Approximate values: calculated results with some random noise added.

The migration barrier (in all three dimensions) that approximate HSE06 assigns to helium hopping between interstitial positions in zinc-blende BAs (net charge 0) is about 1.15 eV.
System: helium hopping between interstitial positions in zircon-type HfSiO<sub>4</sub> (net charge 0); functional: approximate HSE06; migration barrier (along [0 0 1]): 0.14 eV.
The approximate r2SCAN data give the migration barrier (in all three dimensions) for vacancy-mediated nickel diffusion on the gold sublattice in Au (remark: 2 of the search's elastic bands or relaxations gave no result, which could hide a lower path) as about 0.70 eV.
For a system consisting of indium hopping between interstitial positions in tetragonal TiSrO<sub>3</sub> (triply positive), the approximate HSE06 migration barrier (in all three dimensions) is 0.74 eV.
